Compound & Space group & Functional & Remark & Result \\
\hline
KNbO$_{3}$/Ag$_{0.5}$K$_{0.5}$NbO$_{3}$ heterostructure on a (001) LaScO$_{3}$ substrate & - & an ML model of a dielectric-dependent hybrid + spin-orbit coupling & this method failed a lab check & hole barrier from the first layer into the second -0.15 eV \\
Li$_{2}$Tb$_{6}$Mn$_{4}$Al$_{19}$Os$_{6}$ & Cm & ML-r²SCAN, from the Fermi surface & - & mean plasma frequency 1.61 eV \\